# Surrogate-model predictions for real and hypothetical materials

CaOBr2 [No. 8] was studied in ML-HSE06, where its energy of formation equals -1.63 eV per atom.
LaZr2Ir3Rh6 [F-43m] was studied in ML-r2SCAN, where its energy of formation equals -0.59 eV per atom.
HfTiMoPdRh12 [No. 123] was studied in ML-r2SCAN, where its energy of formation equals -0.43 eV per atom.
Sr2Mg3Si4 [No. 12] was studied in ML-r2SCAN, where its energy of formation equals -0.36 eV per atom.
Mn2Co2PtW3 [No. 10] was studied in ML-r2SCAN, where its energy of formation equals -0.02 eV per atom.
Within ML-r2SCAN, orthorhombic monobasic potassium phosphate is found to have an energy of formation of -1.95 eV per atom.
Within ML-r2SCAN, Li3Pd2Tl4 [P-3m1] is found to have an energy of formation of -0.30 eV per atom.
Within ML-r2SCAN, Sc2HfVN4 [No. 123] is found to have an energy of formation of -1.91 eV per atom.
Within ML-r2SCAN, HfSc3Ta2In2SbSe8 [No. 155] is found to have an energy of formation of -1.19 eV per atom.
Within ML-r2SCAN+U+rVV10, CrReO5 [P41212] is found to have an energy of formation of -1.85 eV per atom.
Within ML-HSE06, CePr3Th7TlO22 [No. 5] is found to have an energy of formation of -3.55 eV per atom.
Within ML-r2SCAN, MgMnI4 [No. 65] is found to have an energy of formation of -1.02 eV per atom.
LiV2Br8 [No. 12] was studied in ML-r2SCAN+U+rVV10, where its energy of formation equals -0.98 eV per atom.
Ba3HfZr2O9 [No. 139] was studied in ML-r2SCAN, where its energy of formation equals -3.63 eV per atom.
Within ML-r2SCAN+U, CaLa2MgO5 [No. 35] is found to have an energy of formation of -3.41 eV per atom.
Within ML-r2SCAN+rVV10, ordered RbAg6Te6.5S1.5Ir3 [No. 155] is found to have an energy of formation of -0.20 eV per atom.